ML-r2SCAN with HSE06 band edges gives a Zr-on-Lu substitution (Zr<sub>Lu</sub>) in Ga<sub>5</sub>Lu<sub>3</sub>O<sub>12</sub> garnet (remark: further charges may be stable) a transition level above valence band (0/-1) of 5.4 eV. ML-HSE predicts that Cl<sub>5</sub>CsMgRb<sub>2</sub> [Immm, No. 71] has a predicted band gap of 6.0 eV. ML-HSE gives amorphous Ge<sub>12</sub>As<sub>21</sub>Se<sub>46</sub>S<sub>21</sub> (remark: a learned potential made the glass) a predicted gap without tail states of 2.5 eV. ML-r²SCAN gives amorphous Al<sub>0.58</sub>Si<sub>0.29</sub>Y<sub>0.13</sub>O<sub>1.196</sub>N<sub>0.299</sub> (remark: a learned potential made the glass) a formation energy of -2.7 eV/atom. ML-r2SCAN+U predicts that Al<sub>8</sub>BaO<sub>17</sub>V<sub>4</sub> [P6<sub>3</sub>/mmc, No. 194] has a predicted band gap of 2.1 eV. ML-r2SCAN+rVV10 with HSE06 band edges gives the OsP<sub>2</sub>(010)/Ta<sub>3</sub>N<sub>5</sub>(001) heterojunction a valence offset (film less substrate) of 0.8 eV. ML-r2SCAN with HSE06 band edges predicts that a CoSn<sub>2</sub>/6H-SiC(0001) Schottky contact (remark: this method failed a lab check) has an electron barrier of 1.1 eV. ML-r²SCAN gives RaY2Ge3O10 [P21/m] an electronic permittivity of 3.3. ML-r²SCAN predicts that a Tl<sub>3</sub>Co/amorphous Al<sub>2</sub>O<sub>3</sub> stack (remark: a learned potential made the glass; this method failed a lab check) has an effective work function of 3.8 eV. ML-r2SCAN+rVV10 predicts that the ZrGe(110)/BaAgP(11-20) interface (remark: this method failed a lab check) has a work of separation of 1.5 J/m². ML-DD-RSH-CAM gives a vanadium-on-Tb substitution in FSTb [P4/nmm, No. 129] (remark: further charges may be stable; 4f levels left out) a transition level above valence band (0/-1) of 1.4 eV. ML-r2SCAN+rVV10 with HSE06 band edges predicts that a Zr(0001) contact to 1L HfSe<sub>2</sub> (remark: this method failed a lab check) has an electron barrier of 0.2 eV. ML-r²SCAN gives amorphous Zr<sub>0.56</sub>Na<sub>0.44</sub>O<sub>0.436</sub>N<sub>0.602</sub> (remark: a learned potential made the glass) a static dielectric constant of 19. ML-r²SCAN predicts that BiKMgO<sub>4</sub>(101) surface [Imma, No. 74] has an ionization potential of 4.4 eV. ML-r²SCAN gives O<sub>14</sub>P<sub>4</sub>Pd<sub>3</sub>Tl<sub>2</sub>(011) surface [Imma, No. 74] an ionization potential of 6.0 eV. ML-HSE predicts that a Cu-on-Ni substitution (Cu<sub>Ni</sub>) in BrCl<sub>3</sub>Ni<sub>2</sub> [R-3m, No. 166] (remark: further charges may be stable) has a transition level above valence band (+1/0) of 0.3 eV.